Rough figures, taken from calculations and perturbed at random.

As for O_i diffusion in 3C-silicon carbide (No. 216, net charge 0) (remark: r2SCAN's barrier changed by +0.33 eV from the smaller supercell to the larger, so it may not be converged in the cell's size), the E_mig for 3D diffusion with approximate r²SCAN comes out at about 2.5 eV.
For the calcium/silica interface (remark: a learned potential made the glass), the approximate r²SCAN unrelaxed work of separation is 2.98 J/m2.
Approximate r²SCAN unrelaxed work of separation for largely disordered Al3Ni on amorphous ZrO2 with 7 O/nm² between them (remark: a learned potential made the glass): 3.4 J/m2.
What does approximate r²SCAN give for the vacancy–solute binding energy (positive values indicate attraction) of silver-vacancy-assisted migration of silver-site zinc in silver? 0.06 eV.
